According to ML-r2SCAN meta-GGA, N2SiZn (Pmc21) has an isotopically pure average lattice thermal conductivity at 300 K (r2SCAN, BTE) of 78 W/(m·K).
According to ML-r2SCAN+rVV10, CsFeMoO5 (P213) has an isotopically pure average lattice thermal conductivity at 300 K (r2SCAN, BTE) of 0.87 W/(m·K).
At the ML-r2SCAN meta-GGA level, Hf7ThMgZn2O19 (P23) (at 300 K) shows an isotope-pure lattice thermal conductivity (LTC) of 3.20 W/(m·K).
According to ML-r2SCAN+U, double perovskite Bi2CrFeO6 (300 K) has an isotope-pure lattice thermal conductivity (LTC) of 3.7 W/(m·K).
According to ML-r2SCAN meta-GGA, As6Ba10O24Se (P-3) (300 K) has an isotope-pure lattice thermal conductivity (LTC) of 0.70 W/(m·K).
According to ML-r2SCAN meta-GGA, Cd2Ga2O5 (Pbca) (300 K) has an isotope-pure lattice thermal conductivity (LTC) of 2.27 W/(m·K).
At the ML-r2SCAN meta-GGA level, ClN3Sr (P21/m) (300 K) shows an isotope-pure lattice thermal conductivity (LTC) of 2.29 W/(m·K).
At the ML-r2SCAN meta-GGA level, F6KSn (P-1) (300 K) shows an isotope-pure lattice thermal conductivity (LTC) of 0.92 W/(m·K).
At the ML-r2SCAN meta-GGA level, Ca2OTe (Pmmn) shows an isotopically pure average lattice thermal conductivity at 300 K (r2SCAN, BTE) of 4.2 W/(m·K).
At the ML-r2SCAN meta-GGA level, F12In2Li2MgSr (P4mm) (temperature: 300) shows an isotopically pure average lattice thermal conductivity at 300 K (r2SCAN, BTE) of 2.11 W/(m·K).
At the ML-r2SCAN+rVV10 level, CdCs2HgNd2Te6 (Cmcm) (300 K) shows an isotope-pure lattice thermal conductivity (LTC) of 0.55 W/(m·K).
According to ML-r2SCAN+U, BiLaOSe2 (P4/nmm) (300 K) has an isotope-pure lattice thermal conductivity (LTC) of 2.72 W/(m·K).